Estimated by a model fitted to DFT

- rutile SnO2 in P42/mnm, Mo on Sn's site next to interstitial Sn: ML-HSE06 (remark: shallow levels aren't counted) (+1/+2) double donor level above the valence band 2.57 eV
- 2H-WSe2 in P63/mmc, Al on W's site next to Al on W's site: ML-predicted HSE06 (remark: shallow levels aren't counted) (-2/-1) double acceptor level above the valence band 0.58 eV
- ferroelectric orthorhombic HfO₂, (Ca_Hf + Si_O) complex: surrogate HSE06 (remark: shallow levels aren't counted) (0/+2) transition level above the valence band 3.22 eV
- quartz (SiO₂) in P3₂21, (N_O + Na_Si) complex: surrogate HSE06 (remark: shallow levels aren't counted) (-3/-2) triple acceptor level above the valence band 5.72 eV
- rutile TiO2 in P42/mnm, Ca on Ti's site next to interstitial F: ML-estimated HSE06 (remark: shallow levels aren't counted) (-1/0) acceptor level above the valence band 0.78 eV
- α-GaN, (Y_Ga + Fᵢ) complex: surrogate HSE06 (remark: shallow levels aren't counted) (-1/0) acceptor level above the valence band 0.63 eV
- bixbyite In₂O₃, (Nb_In + Nᵢ) complex: ML-HSE06 (remark: shallow levels aren't counted) (+3/+4) transition level above the valence band 0.41 eV
- monoclinic Ga₂O₃, (S_O + Naᵢ) complex: ML-predicted HSE06 (remark: shallow levels aren't counted) (+1/+3) transition level above the valence band 1.29 eV
- zinc-blende ZnS in F-43m, Be on Zn's site next to a vacancy of S: surrogate HSE06 (remark: shallow levels aren't counted) (-1/0) acceptor level above the valence band 3.12 eV
- zincblende AlAs, (Sn_Al + Nᵢ) complex: surrogate HSE06 (remark: shallow levels aren't counted) (0/+1) donor level above the valence band 0.39 eV
- HfZrO4 in Pc, In on Zr's site next to N on O's site, an ordered alloy: ML-HSE06 (remark: shallow levels aren't counted) (+3/+4) transition level above the valence band 1.24 eV
- diamond cubic Si, (Se_Si + Cuᵢ) complex: estimated HSE06 (remark: shallow levels aren't counted) (0/+1) donor level above the valence band 0.89 eV
- 4H-SiC in P63mc, As on Si's site next to Ga on C's site: estimated HSE06 (remark: shallow levels aren't counted) (0/+1) donor level above the valence band 0.72 eV
- sinoite (Si₂N₂O), (C_N + Feᵢ) complex: estimated HSE06 (remark: shallow levels aren't counted) (-1/0) acceptor level above the valence band 4.7 eV
- alpha-Al₂O₃, (Sc_Al + Zn_Al) complex: ML-predicted HSE06 (remark: shallow levels aren't counted) (-1/0) acceptor level above the valence band 1.1 eV
- cuprite (Cu₂O), (F_O + Fe_Cu) complex: surrogate HSE06 (remark: shallow levels aren't counted) (0/+1) donor level above the valence band 0.22 eV
- cubic ZnSe, (Mo_Zn + Va_Zn) complex: ML-predicted HSE06 (remark: shallow levels aren't counted) (+1/+2) double donor level above the valence band 0.01 eV
- hexagonal La₂O₃ in P-3m1, (Mg_La + Crᵢ) complex: estimated HSE06 (remark: shallow levels aren't counted) (0/+1) donor level above the valence band 3.14 eV
- zincblende SiGe in F-43m, (Ag_Si + Sb_Si) complex, an ordered alloy: ML-HSE06 (remark: shallow levels aren't counted) (0/+1) donor level above the valence band 0.18 eV
- cubic Y₂O₃ in Ia-3, (Se_O + Zr_Y) complex: ML-HSE06 (remark: shallow levels aren't counted) (+3/+5) transition level above the valence band 0.19 eV
- InGaZnO4 in P2/m, S on O's site next to interstitial O, an ordered alloy: ML-HSE06 (remark: shallow levels aren't counted) (0/+2) transition level above the valence band 1.6 eV
- 2H-MoS2 in P63/mmc, interstitial Cr next to interstitial H: ML-HSE06 (remark: shallow levels aren't counted) (0/+1) donor level above the valence band 1.29 eV
- α-quartz GeO₂ in P3₁21, (In_Ge + Geᵢ) complex: surrogate HSE06 (remark: shallow levels aren't counted) (-1/+1) transition level above the valence band 4.78 eV
- monoclinic ZrO₂ in P2₁/c, (P_O + Va_O) complex: ML-predicted HSE06 (remark: shallow levels aren't counted) (-1/0) acceptor level above the valence band 4.49 eV